compound  functional  potential step due to the interface dipole [eV]
tetragonal Th₂N₂Te (101) covered by cubic CoAl (110)  ML-r²SCAN+rVV10  2.41
orthorhombic Ag₂SiO₃ (001) covered by monoclinic Ca₃WO₆ (101̄)  ML-r²SCAN+rVV10  -0.35
cubic PbS (110) covered by cubic SrTl (110)  ML-r²SCAN+rVV10  -0.67
orthorhombic PbZrO₃ (001) covered by cubic Al (100)  ML-r²SCAN+rVV10  1.78